Within ML-r²SCAN+rVV10 with HSE06 band edges, P21/m MoTe2(001) on F-43m BeS(110) (remark: this method failed a lab check) is found to have a barrier height ΦBn of 1.6 eV. monoclinic Zn3Mo2O9(001) with a tetragonal MoSi2(001) overlayer was studied in ML-r²SCAN+rVV10 with HSE06 band edges (remark: this method failed a lab check), where its barrier height ΦBn equals 1.2 eV. orthorhombic InOF(100) with a tetragonal Ti5Se4(110) overlayer was studied in ML-r²SCAN+rVV10 with HSE06 band edges (remark: this method failed a lab check), where its barrier height ΦBn equals -0.4 eV. Within ML-r²SCAN+rVV10 with HSE06 band edges, orthorhombic Si2N2O(110) with a cubic TiW(100) [bcc (100)] overlayer (remark: this method failed a lab check) is found to have a barrier height ΦBn of 3.3 eV. tetragonal ZnF2(101) with a B2 VTc(110) overlayer was studied in ML-r²SCAN+rVV10 with HSE06 band edges (remark: this method failed a lab check), where its barrier height ΦBn equals 1.5 eV. Within ML-r²SCAN+rVV10 with HSE06 band edges, I4/mmm Y2BiO2(001) on I41/amd In2S3(001) (remark: this method failed a lab check) is found to have a barrier height ΦBn of -0.2 eV. Within ML-r²SCAN+rVV10 with HSE06 band edges, rhombohedral RbSmSe2(11-20) with a hexagonal Tm(10-10) overlayer (remark: this method failed a lab check; 4f levels left out) is found to have a barrier height ΦBn of 0.2 eV. Within ML-r²SCAN+rVV10 with HSE06 band edges, monoclinic As2S3(010) with a D88 Ti5Si3(10-10) overlayer (remark: this method failed a lab check) is found to have a barrier height ΦBn of 1.5 eV. Fm-3m Al(110) on P3121 AlPO4(0001) was studied in ML-r²SCAN+rVV10 with HSE06 band edges (remark: this method failed a lab check), where its barrier height ΦBn equals 2.7 eV. Within ML-r²SCAN+rVV10 with HSE06 band edges, cubic KHgF3(100) with a NaCl-type HoAs(100) overlayer (remark: this method failed a lab check; 4f levels left out) is found to have a barrier height ΦBn of -0.1 eV. Within ML-r²SCAN+rVV10 with HSE06 band edges, cubic Ag2O(100) with a hexagonal Ta2GaC(0001) overlayer (remark: this method failed a lab check) is found to have a barrier height ΦBn of 0.1 eV. Within ML-r²SCAN+rVV10 with HSE06 band edges, cubic BAs(111)B with an orthorhombic Co2Si(101) overlayer, lattice match 2 (remark: this method failed a lab check) is found to have a barrier height ΦBn of 1.4 eV. Within ML-r²SCAN+rVV10 with HSE06 band edges, Fm-3m InTe(100) on R-3 CaPdF6(01-12) (remark: this method failed a lab check) is found to have a barrier height ΦBn of 0.8 eV. 2H-AgAlO2(10-10) with a hexagonal NbN(10-11) overlayer was studied in ML-r²SCAN+rVV10 with HSE06 band edges (remark: this method failed a lab check), where its barrier height ΦBn equals 0.6 eV. Pm-3m ZrRu(100) on R-3 MgTiO3(01-12) was studied in ML-r²SCAN+rVV10 with HSE06 band edges (remark: this method failed a lab check), where its barrier height ΦBn equals 0.9 eV. tetragonal InGaAs2(100) [zincblende (110)] with an α-W(110) overlayer was studied in ML-r²SCAN+rVV10 with HSE06 band edges (remark: this method failed a lab check), where its barrier height ΦBn equals -0.3 eV.